Estimated by a model fitted to DFT

Q: What does surrogate HSE06 give for a complex of an interstitial nitrogen atom and an indium-on-titanium substitution in tetragonal SrTiO₃ in I4/mcm, no. 140?
A: The binding energy Eb ((In_Ti-Nᵢ)[2-] formed from In_Ti[-] + Nᵢ[-], positive if bound) is -0.09 eV.

Q: What does ML-estimated HSE06 give for a complex of a tin-on-gallium substitution and a gallium-on-antimony antisite in GaSb (gallium antimonide)?
A: The binding energy Eb (neutral pair from neutral constituents, positive if bound) is 1.33 eV.

Q: What does estimated HSE06 give for Nb migration by the vacancy mechanism in Sc2O3 in Ia-3 (bixbyite, on Sc's site, paired with a vacancy of Sc, charge -1)?
A: The migration barrier is 3.36 eV.

Task: estimate the estimated HSE06 result for Be on Al's site next to Hf on Al's site in α-Al2O3 in R-3c.
Answer: binding energy Eb (neutral pair from neutral constituents, positive if bound) 6.43 eV

Q: What does estimated HSE06 give for As migration by the interstitial mechanism in ZrO2 in P42/nmc (tetragonal, charge +1)?
A: The migration barrier is 1.38 eV.

Q: What does estimated HSE06 give for a complex of a zirconium-on-hafnium antisite and a hafnium-on-zirconium antisite in ordered Hf₀.₅Zr₀.₅O₂ in Pc, no. 7 (long-range-ordered alloy)?
A: The binding energy Eb (EF = Ev + Eg/2, positive if bound) is 0.07 eV.

Q: What does ML-HSE06 give for a complex of a chlorine-on-oxygen substitution and an aluminum-on-silicon substitution in sinoite (Si₂N₂O)?
A: The binding energy Eb ((Al_Si-Cl_O)[+] formed from Al_Si[0] + Cl_O[+], positive if bound) is 0.69 eV.

Q: What does surrogate HSE06 give for a complex of substitutional palladium and substitutional arsenic in Ge?
A: The binding energy Eb (EF = Ev + Eg/2, positive if bound) is 0.59 eV.

Q: What does estimated HSE06 give for a complex of a tantalum-on-gallium substitution and an arsenic-on-gallium antisite in GaAs (gallium arsenide) (remark: shallow levels aren't counted)?
A: The (2+/+) defect level above the top of the valence band is 0.64 eV.

Task: estimate the ML-estimated HSE06 result for As on C's site next to vanadium (V, which isn't a vacancy) on Si's site in 4H-SiC in P63mc (remark: shallow levels aren't counted).
Answer: (+/0) defect level below the bottom of the conduction band 1.64 eV

Task: estimate the ML-predicted HSE06 result for a complex of an interstitial sodium atom and a nitrogen-on-oxygen substitution in ZnO (zinc oxide) (remark: shallow levels aren't counted).
Answer: (4+/+) defect level above the top of the valence band 0.07 eV

Q: What does ML-r2SCAN give for germanium diffusing interstitially in garnet Y₃Al₅O₁₂ in Ia-3d, no. 230 (charge state 0)?
A: The migration barrier is 0.6 eV.